Mg$_3$Rh$_3$Sb (space group R$\bar{3}$m) by ML-r²SCAN → mean interband ε2 from 800 to 2500 nm 31
NaTiAg$_6$Br$_8$Cl$_6$ (space group R3m) by ML-r2SCAN+rVV10 → mean interband ε2 from 800 to 2500 nm 3
Ni$_6$Ge$_5$ (space group Ibam) by ML-r²SCAN → mean interband ε2 from 800 to 2500 nm 40
TiCu$_3$ (space group P6$_3$/mmc) by ML-r²SCAN → mean interband ε2 from 800 to 2500 nm 32
SCu$_2$ (space group P6/mmm) by ML-r²SCAN → mean interband ε2 from 800 to 2500 nm 4
Sr3InAlSi2 (space group Imm2) by ML-r²SCAN → mean interband ε2 from 800 to 2500 nm 8
La$_2$HfNbPd$_4$Rh$_3$ (space group I4/mmm) by ML-r²SCAN → mean interband ε2 from 800 to 2500 nm 28
Ba$_2$Ti$_3$Pd$_2$Au$_4$Se (space group I4/mmm) by ML-r²SCAN → mean interband ε2 from 800 to 2500 nm 27
SrF$_2$SiSn (space group I$\bar{4}$m2) by ML-r²SCAN → mean interband ε2 from 800 to 2500 nm 2
Hf$_2$Pt$_3$Ca$_2$ (space group C2/m) by ML-r²SCAN → mean interband ε2 from 800 to 2500 nm 33
MgSc$_6$Nb$_4$InCu$_4$ (space group P4/mmm) by ML-r²SCAN → mean interband ε2 from 800 to 2500 nm 43
HfMnRh$_4$Zn$_2$ (space group P4/mmm) by ML-r²SCAN → mean interband ε2 from 800 to 2500 nm 36
O$_5$ZnAu$_4$ (space group P4/mmm) by ML-r²SCAN → mean interband ε2 from 800 to 2500 nm 9
CaMg$_5$AlZnGa$_4$ (space group I$\bar{4}$m2) by ML-r²SCAN → mean interband ε2 from 800 to 2500 nm 49
Sc$_3$In$_2$Te$_6$ (space group C2/m) by ML-r2SCAN+rVV10 → mean interband ε2 from 800 to 2500 nm 4
TiPd$_2$Pt$_5$ (space group I4/mmm) by ML-r²SCAN → mean interband ε2 from 800 to 2500 nm 73
Y$_3$Al$_6$GaSi$_2$ (space group Cmcm) by ML-r²SCAN → mean interband ε2 from 800 to 2500 nm 46
LaCu$_2$Ni$_5$P$_{12}$Au$_5$ (space group Pm) by ML-r²SCAN → mean interband ε2 from 800 to 2500 nm 25
Ba2CaZn4NiGe5 (space group C2/m) by ML-r²SCAN → mean interband ε2 from 800 to 2500 nm 24
MgTaRhPd (space group F-43m) by ML-r²SCAN → mean interband ε2 from 800 to 2500 nm 39
SrLa$_7$Cd$_3$GaAu$_6$ (space group I4mm) by ML-r²SCAN → mean interband ε2 from 800 to 2500 nm 40
Ti$_8$Al$_4$VRu$_3$ (space group I$\bar{4}$m2) by ML-r²SCAN → mean interband ε2 from 800 to 2500 nm 35
Ag$_6$IrPd$_4$Au (space group Cmmm) by ML-r²SCAN → mean interband ε2 from 800 to 2500 nm 39
Pd8Al2Sb (space group C2/m) by ML-r²SCAN → mean interband ε2 from 800 to 2500 nm 32
BaNiCd$_2$ (space group Cmcm) by ML-r²SCAN → mean interband ε2 from 800 to 2500 nm 31
YZr$_2$Au$_2$ (space group I4/mmm) by ML-r²SCAN → mean interband ε2 from 800 to 2500 nm 34
BaPdAg$_2$ (space group Cmcm) by ML-r²SCAN → mean interband ε2 from 800 to 2500 nm 25
Y$_{14}$Pt$_{10}$Se$_5$S$_4$ (space group P3m1) by ML-r²SCAN → mean interband ε2 from 800 to 2500 nm 21
NiZrS2 (space group Pnma) by ML-r²SCAN → mean interband ε2 from 800 to 2500 nm 20
Pt$_2$CuAu (space group R3m) by ML-r²SCAN → mean interband ε2 from 800 to 2500 nm 39
Mg$_4$Cu$_5$Sb$_4$ (space group R3m) by ML-r²SCAN → mean interband ε2 from 800 to 2500 nm 7
SrAg6Zn6 (space group Immm) by ML-r²SCAN → mean interband ε2 from 800 to 2500 nm 53